Within ML-r2SCAN+rVV10, Sn18.9Ga13Zn4.1In1.1O63 glass (remark: a learned potential made the glass) is found to have a volumetric mass density of 6.2 g/cm^3.
Al18.6Zr10.6Si7.3O63.6 glass was studied in ML-r2SCAN+rVV10 (remark: a learned potential made the glass), where its volumetric mass density equals 3.7 g/cm^3.
Within ML-DFT (r2SCAN), amorphous Ni71W29 (remark: a learned potential made the glass) is found to have a volumetric mass density of 13.1 g/cm^3.
Within ML-r2SCAN+rVV10, WTeS glass (atomic ratio W:Te:S = 35:25:40) (remark: a learned potential made the glass) is found to have a volumetric mass density of 7.9 g/cm^3.
Within ML-r2SCAN+rVV10, W22.1Ti2.9Zr1O74 glass (remark: a learned potential made the glass) is found to have a volumetric mass density of 5.2 g/cm^3.
Within ML-r2SCAN+rVV10, amorphous Si88Mo12 oxynitride with 28% N (remark: a learned potential made the glass) is found to have a volumetric mass density of 2.9 g/cm^3.
Si22Ca8.3Zr5.8O63.9 glass was studied in ML-r2SCAN+rVV10 (remark: a learned potential made the glass), where its volumetric mass density equals 3.0 g/cm^3.
Within ML-r2SCAN+rVV10, Hf16.9Al9.8Nb7.1O66.2 glass (remark: a learned potential made the glass) is found to have a volumetric mass density of 6.9 g/cm^3.